ML estimates for possibly hypothetical materials:

[ML-r²SCAN+rVV10 shifted to the HSE06 gap] Rb(NH3)2Cl in C2/c: Abbe number = 52.9
[ML-r²SCAN shifted to the HSE06 gap] triclinic GePO3N in P1: Abbe number = 55.4
[ML-r²SCAN+rVV10 shifted to the HSE06 gap] LiRbHfTe3 in C2/c: Abbe number = 6.12
[ML-r²SCAN+rVV10 shifted to the HSE06 gap] C12H10FeN2O6 in C2/c: Abbe number = 15.2
[ML-r²SCAN+rVV10 shifted to the HSE06 gap] monoclinic BiFCl2 in Cm: Abbe number = 23.1
[ML-r²SCAN+rVV10 shifted to the HSE06 gap] monoclinic rubidium potassium thallium chloride Rb2KTl3Cl6 in P21: Abbe number = 24.2
[ML-r²SCAN+rVV10 shifted to the HSE06 gap] monoclinic C11H10AgO3 in P21/m: Abbe number = 17.1
[ML-r²SCAN+rVV10 shifted to the HSE06 gap] triclinic C22H28Ta2MgO10 in P-1: Abbe number = 20.0
[ML-r²SCAN shifted to the HSE06 gap] hexagonal Mg2Li3B6O12F in P63/m: Abbe number = 84
[ML-r²SCAN+rVV10 shifted to the HSE06 gap] monoclinic radium lanthanum sulfide Ra9La2S12 in C2/m: Abbe number = 14.7
[ML-r²SCAN shifted to the HSE06 gap] In2Pd2O7 pyrochlore: Abbe number = 11.1
[ML-r²SCAN with independent particles and HSE06's gap] Al2Hf2O5Se2 in I4/mmm: Abbe number = 18.5
[ML-r²SCAN shifted to the HSE06 gap] trigonal lead calcium chromium oxide PbCaCr2O8 in P-3m1: Abbe number = 14.2
[ML-r²SCAN+U+rVV10 shifted to the HSE06 gap] tetragonal silver cobalt iodide Ag2CoI4 in I-42m: Abbe number = 12.2
[ML-r²SCAN+rVV10 shifted to the HSE06 gap] monoclinic lanthanum palladium sulfide La2PdS5 in P21: Abbe number = 7.7
[ML-r²SCAN+rVV10 shifted to the HSE06 gap] monoclinic C13H11BrZn2 in P21: Abbe number = 22.0